Estimated by a model fitted to DFT

## tetragonal dicobalt boride (110)/tetragonal molybdenum dioxide (001)
ML-predicted r2SCAN+rVV10 results
separation work: 2.9 J/m²

## B-terminated aluminium diboride-type yttrium diboride (0001)/potassium(110) interface
ML-predicted r2SCAN+rVV10 results
remark: this method has passed no lab check, and failed one on pairs that react
ideal work of separation (W$_{sep}$): 1.9 J/m²

## hexagonal beryllium(0001)/rhombohedral nickel carbide (01$\bar{1}$2)
ML-predicted r2SCAN+rVV10 results
separation work: 4.2 J/m²

## Si-terminated W5Si3-type pentamolybdenum trisilicide (110)/cerium(001) interface
ML-predicted r2SCAN+rVV10 results
remark: this method has passed no lab check, and failed one on pairs that react
ideal work of separation (W$_{sep}$): 3 J/m²

## hexagonal cadmium sulfide (10$\bar{1}$0)/tetragonal cadmium diarsenide (100)
ML-predicted r2SCAN+rVV10 results
separation work: 0.6 J/m²

## P6/mmm LaCu2(10-10) on P42/mnm CrO2(100)
ML-predicted r2SCAN+rVV10 results
separation work: 3.2 J/m²

## cubic TiRe(100)/tetragonal boron phosphate (100)
ML-predicted r2SCAN+rVV10 results
remark: this method failed a lab check: work of separation
separation work: 1.1 J/m²

## Fm-3m ScSb(100) on P-3m1 SrZn2P2(0001)
ML-predicted r2SCAN+rVV10 results
remark: this method failed a lab check: work of separation
separation work: 0.8 J/m²

## hexagonal hafnium(10$\bar{1}$0)/cubic gold(110)
ML-predicted r2SCAN+rVV10 results
separation work: 4.2 J/m²

## tungsten(110) [Im$\bar{3}$m]/rhombohedral barium hexafluorotitanate (11$\bar{2}$0)
ML-predicted r2SCAN+rVV10 results
remark: this method failed a lab check: work of separation
separation work: 0.5 J/m²

## rhombohedral RbTmS$_2$(0001)/indium monoselenide (0001) [P6$_3$/mmc]
ML-predicted r2SCAN+rVV10 results
separation work: 0.3 J/m²

## Hf(0001) on SrHfO3(001) (orthorhombic perovskite structure)
ML-predicted r2SCAN+rVV10 results
remark: this method failed a lab check: a work of adhesion's change between two substrates
ideal work of separation (W$_{sep}$): 2.2 J/m²

## titanium disilicide (010) [Cmcm]/cubic palladium(110)
ML-predicted r2SCAN+rVV10 results
separation work: 4.4 J/m²

## rhombohedral RbLuO$_2$(0001)/orthorhombic barium metasilicate (001)
ML-predicted r2SCAN+rVV10 results
separation work: 0.4 J/m²

## tetragonal cadmium diarsenide (110)/orthorhombic CsCuO(110)
ML-predicted r2SCAN+rVV10 results
separation work: 0.8 J/m²

## I41/amd Zr9S2(001) on P4/mmm FePt(001)
ML-predicted r2SCAN+rVV10 results
separation work: 4.7 J/m²